These calculated values have been blurred a little, so none is exact

approximate HSE06 predicts that a single F atom replacing O adjacent to a single Nb atom replacing Ti in anatase TiO2 (I41/amd) has an energy released by the reaction F_O(+1) + Nb_Ti(+1) → F_O–Nb_Ti(+2) of -0.34 eV.
approximate HSE06 predicts that the nearest-neighbour configuration of Al on the Ga sublattice and one Mg atom in place of a host Ga atom in wurtzite GaN (P63mc) has a binding energy (positive if they attract) (Fermi level at mid-gap) of 0.18 eV.
approximate HSE06 predicts that F substituting for O paired with Sb on the Ge site in rutile GeO2 has a binding energy at E_F = mid-gap of -0.72 eV.
approximate HSE06 gives Mg on the Hf site paired with a Sr_Hf substitution in HfZrO4 (Pc) (an ordered alloy) (remark: the host may rearrange around Mg_Hf–Sr_Hf(-2)) a reaction energy gain for Mg_Hf(-2) + Sr_Hf(0) → Mg_Hf–Sr_Hf(-2) of 0.81 eV.